ML-r²SCAN gives the orthorhombic Er$_3$GaS$_6$ (010) surface in No. 58 a γ$_{surf}$ of 0.82 J/m². ML-r2SCAN+rVV10 with HSE06 band edges predicts that a vacancy on the Ru sublattice in orthorhombic K$_2$RuOF$_4$ in No. 55 (at the chemical potential limit most favorable to the defect) (remark: further charges may be stable) has a ΔH$_f$ (E$_F$ = E$_{VBM}$ + E$_g$/2) of 3.36 eV. ML-r²SCAN gives hexagonal Ti$_3$Fe$_3$Ge$_2$Pt in No. 194 an electron-phonon resistivity at 300 K of 109 micro-ohm cm. ML-HSE06+SOC gives the interface of aluminum arsenide with AlAs$_{1-x}$P$_x$ (x = 0.125), coherently strained to (001)-oriented AlAs (remark: this method failed a lab check) a conduction band offset (AlAs$_{0.875}$P$_{0.125}$ relative to AlAs) of -0.06 eV.